# Surrogate-model predictions for real and hypothetical materials (not simulated directly)

formula	space group	case	theory	remark	result
amorphous (In$_{2}$O$_{3}$)$_{0.297}$(SnO$_{2}$)$_{0.464}$(Al$_{2}$O$_{3}$)$_{0.152}$(TiO$_{2}$)$_{0.087}$	-	-	ML-r²SCAN+rVV10	a learned potential made the glass	density 6.0 g/cm³
AuGaSiO$_{5}$	#63	-	ML-HSE06 hybrid DFT	-	electronic permittivity 3.5
Sr2ZnSbP	P21/m	(100) surface, from the bulk band edges	ML-r²SCAN+rVV10	-	ionization potential 3.2 eV
Sc$_{3}$Al$_{3}$Ga$_{2}$O$_{12}$	#140	-	ML-HSE06 hybrid DFT	-	predicted band gap 5.8 eV
ScNi$_{4}$Ga(110) surface	#216	-	ML-r2SCAN meta-GGA	-	work function 4.1 eV
DyBO2S	Cmc21	(110) surface, from the bulk band edges	ML-r2SCAN meta-GGA	4f levels left out	ionization potential 6.0 eV
Y$_{2}$AlZnGa$_{6}$Ag$_{9}$	#164	-	ML-r2SCAN meta-GGA	-	plasma frequency 5.2 eV
amorphous Lu0.6Ga0.4O1.09N0.27 on GaN	-	-	ML-r²SCAN with hybrid band edges	a learned potential made the glass; this method failed a lab check	electron barrier 0.8 eV
GaFeSiPd$_{6}$	#115	-	ML-r2SCAN meta-GGA	-	plasma frequency 3.4 eV
Ba$_{0.5}$Pb$_{0.5}$Hf$_{0.75}$Ti$_{0.25}$O$_{3}$/K$_{x}$Na$_{1-x}$SbO$_{3}$ (x = 0.5) heterostructure (substrate: KNbO$_{3}$(001))	-	-	an ML model of a dielectric-dependent hybrid + SOC	this method failed a lab check	electron barrier from the first layer into the second -2.8 eV
Sr4TiO6	Cc	(010) surface	ML-RPBE	-	adsorption energy of OH by RPBE 0.2 eV
InC	#224	-	ML-HSE06 hybrid DFT	-	predicted band gap 0.0 eV